Q: What does ML-DFT-r2SCAN give for amorphous (In2O3)0.802(MgO)0.198 (remark: a learned potential made the glass)?
A: The total dielectric constant (electronic + ionic) is 15.5.

Task: estimate the ML-r²SCAN+rVV10 result for amorphous Ge8As28Te46Se18 (remark: a learned potential made the glass).
Answer: mass density 5.11 g/cm^3

Task: estimate the ML-r²SCAN+rVV10 result for Ca13BSb2N3 (R32).
Answer: shear modulus of elasticity 26.3 GPa

Q: What does ML-DFT-r2SCAN give for PtNi11Nb7 (P-3m1)?
A: The shear modulus of elasticity is 81 GPa.

Q: What does an ML model of a dielectric-dependent hybrid with spin–orbit coupling give for β-Al1.25In0.25Ga0.5O3/β-Al1.25Ga0.75O3 on β-AlIn0.5Ga0.5O3(−201) (remark: this method failed a lab check)?
A: The ΔEc (β-Al1.25Ga0.75O3 relative to β-Al1.25In0.25Ga0.5O3) is 0.21 eV.

Task: estimate the ML-DFT-HSE06 result for TlNi2S3 (P-3m1).
Answer: high-frequency dielectric constant 14.6

Q: What does ML-r²SCAN+rVV10 give for Hf-terminated SrHfO3(010) covered by CuPd(110) (remark: this method failed a lab check)?
A: The work of separation W_sep is 1.41 J/m2.

Task: estimate the ML-r²SCAN+rVV10 result for Fm-3m BaF2(111)/R-3c Ga2O3(01-12) (remark: this method failed a lab check).
Answer: work of separation W_sep 0.93 J/m2